Surrogate-model predictions

When a film of AgMg (110) on RuB$_{2}$ (110) is calculated with surrogate r2SCAN+rVV10 (remark: this method has passed no lab check, and failed one on pairs that react), the work of separation (WoS) is 2.75 J/m².
When a hexagonal VP (10-10)/rhombohedral Ti$_{5}$Al$_{2}$C$_{3}$ (0001) stack is calculated with surrogate r2SCAN+rVV10, the work of interfacial separation is 3.78 J/m².
We ran surrogate r2SCAN+rVV10 on a hexagonal ScB$_{2}$ (11-20)/orthorhombic CdP$_{2}$ (100) stack (remark: this method failed a lab check: work of separation) and found that its work of interfacial separation is 1.76 J/m².
We ran surrogate r2SCAN+rVV10 on a film of Ta (110) on LaInO$_{3}$ (010) (remark: this method failed a lab check: a work of adhesion's change between two substrates) and found that its work of separation (WoS) is 3.58 J/m².
When P6/mmm YGa2(10-11) on I-42m Ag2ZnSnS4(001) is calculated with surrogate r2SCAN+rVV10 (remark: this method failed a lab check: work of separation), the work of interfacial separation is 1.19 J/m².
We ran surrogate r2SCAN+rVV10 on a hexagonal AlB$_{2}$ (0001)/4H SiC (10-10) stack (remark: this method failed a lab check: work of separation) and found that its work of interfacial separation is 3.1 J/m².
When Pm-3m MgPd(111) on F-43m BAs(111)B is calculated with surrogate r2SCAN+rVV10 (remark: this method failed a lab check: work of separation), the work of interfacial separation is 2.68 J/m².
We ran surrogate r2SCAN+rVV10 on a cubic MgAu (110)/orthorhombic BaSiO$_{3}$ (001) stack (remark: this method failed a lab check: work of separation) and found that its work of interfacial separation is 1.07 J/m².
We ran surrogate r2SCAN+rVV10 on P63/mmc Mg(10-10) on R-3c LaCuO3(10-14) and found that its work of interfacial separation is 5.34 J/m².
When I4/mcm Zr2Si(211) on Fm-3m SrF2(111) is calculated with surrogate r2SCAN+rVV10 (remark: this method failed a lab check: work of separation), the work of interfacial separation is 0.8 J/m².
We ran surrogate r2SCAN+rVV10 on I4/mmm Pa(101) on P-6m2 WC(10-10) and found that its work of interfacial separation is 5.05 J/m².
We ran surrogate r2SCAN+rVV10 on a film of Pt (001) on ZnAl$_{2}$O$_{4}$ (001) (remark: this method failed a lab check: a work of adhesion's change between two substrates) and found that its work of separation (WoS) is 1.56 J/m².
When Ir(001) on WO3(−101) (monoclinic tungsten trioxide structure) is calculated with surrogate r2SCAN+rVV10 (remark: this method failed a lab check: a work of adhesion's change between two substrates), the work of separation (WoS) is 0.82 J/m².
We ran surrogate r2SCAN+rVV10 on a cubic Cu (100)/orthorhombic MgTe$_{2}$O$_{5}$ (001) stack (remark: this method failed a lab check: work of separation) and found that its work of interfacial separation is 0.58 J/m².
We ran surrogate r2SCAN+rVV10 on Cmcm FeAl6(001) on R-3m PdCoO2(01-15) and found that its work of interfacial separation is 3.93 J/m².
When a rhombohedral PtCoO$_{2}$ (01-12)/orthorhombic BaZnF$_{4}$ (010) stack is calculated with surrogate r2SCAN+rVV10 (remark: this method failed a lab check: work of separation), the work of interfacial separation is 0.73 J/m².